Surrogate-model predictions

cubic YB12(111) on a cubic HoTl(110) substrate was studied in ML-r2SCAN+rVV10, where its work of separation equals 3.2 J/m².
cubic Ir(100) on a rhombohedral BaTiO3(11-20) substrate was studied in ML-r2SCAN+rVV10 (remark: this method failed a lab check: work of separation), where its work of separation equals 1.64 J/m².
Within ML-r2SCAN+rVV10, monoclinic ScNbO4(010) on a tetragonal AgYTe2(001) substrate is found to have a work of separation of 0.77 J/m².
Within ML-r2SCAN+rVV10, cubic PdCu3(100) on an orthorhombic Pt2Ge3(100) substrate is found to have a work of separation of 2.87 J/m².
cubic Co2MnSi(111) on a tetragonal BaTe2(112) substrate was studied in ML-r2SCAN+rVV10 (remark: this method failed a lab check: work of separation), where its work of separation equals 1.81 J/m².
monoclinic CuAl(001) on a tetragonal MgSiAs2(100) substrate was studied in ML-r2SCAN+rVV10 (remark: this method failed a lab check: work of separation), where its work of separation equals 1.58 J/m².
cubic Laves phase YNi2(111) on a body-centered cubic Mo(110) substrate was studied in ML-r2SCAN+rVV10, where its work of separation equals 3.54 J/m².
Within ML-r2SCAN+rVV10, face-centered cubic Au(111) on a CsCl-type TiRe(100) substrate is found to have a work of separation of 3.88 J/m².
fluorite-type DyH2(111) on a CaCu5-type YCo5(10-10) substrate was studied in ML-r2SCAN+rVV10, where its work of separation equals 2.61 J/m².
Within ML-r2SCAN+rVV10, Mo(110) in contact with YB-terminated YB2(11−21) (remark: this method has passed no lab check, and failed one on pairs that react) is found to have a work of separation of 4.27 J/m².
MAX-phase Zr2InN(0001) on a hexagonal Ru2B3(10-12) substrate was studied in ML-r2SCAN+rVV10, where its work of separation equals 4.83 J/m².
C11b TaNi2(001) on an orthorhombic Nb2C(100) substrate was studied in ML-r2SCAN+rVV10, where its work of separation equals 4.26 J/m².